| compound | symmetry | theory | electron effective mass [m₀] |
|---|---|---|---|
| RbAg2Cd2Cl7 (rubidium silver cadmium chloride) | Pbca | ML-r2SCAN+rVV10 | 0.40 |
| Ca2Sb3PS8 | Cmcm | ML-r2SCAN+rVV10 | 0.51 |
| HfSnO4 (hafnium tin oxide) | Pbcn | ML-r2SCAN | 0.43 |
| BaPbW2O8 (barium lead tungsten oxide) | I-4 | ML-r2SCAN+rVV10 | 1.82 |